Predictions of a model fitted to DFT for possibly hypothetical materials (not first-principles results).

Calculations on a single Cu ↔ Sn site swap in CuSn₂O₆ in Pbcn (charge: 0) with ML-r²SCAN yield a formation energy of a close antisite pair of 0.85 eV. Calculations on monolayer HfSe2 on TiS2 with ML-r²SCAN+rVV10 yield an unrelaxed interfacial cleavage energy of 0.24 J/m². With ML-r²SCAN+U, we obtain for the (10-10) surface of CsCr3O8 in P-3 (from the bulk band edges) an ionization potential of 7.21 eV. Calculations on Ti₅V₆O₁₆ in R3̄m with ML-HSE06 yield a predicted bandgap energy of 1.21 eV. Calculations on the Cd₂SeTe(001)–TaNi₂ interface with ML-r²SCAN with HSE06 band edges (remark: this method failed a lab check) yield a barrier height ΦBn of 0.16 eV. With ML-r²SCAN, we obtain for NaRh₅P₃ in Cmcm a r2SCAN plasma frequency of 2.44 eV. Calculations on the (11-26) surface of Ba3Mo2O9 in R-3c (from the bulk band edges) with ML-HSE06 yield an ionization potential of 7.27 eV. Calculations on the (10-14) surface of Al4C3 in R-3m with ML-r²SCAN yield an E_surf of 1.70 J/m². Calculations on the AlN(0001̄)–Mn₃GaC interface with ML-r²SCAN with HSE06 band edges (remark: this method failed a lab check) yield a barrier height ΦBn of 2.61 eV. Calculations on LaNi₂Rh₄ in I4/mmm with ML-r²SCAN yield an E_form of -0.22 eV/atom. Calculations on the (11-3) surface of As4O4 in C2/c with ML-r²SCAN+rVV10 yield an E_surf of 0.21 J/m². With ML-r²SCAN, we obtain for the (100) surface plane of ZrMnP in Pnma a work function of 3.62 eV.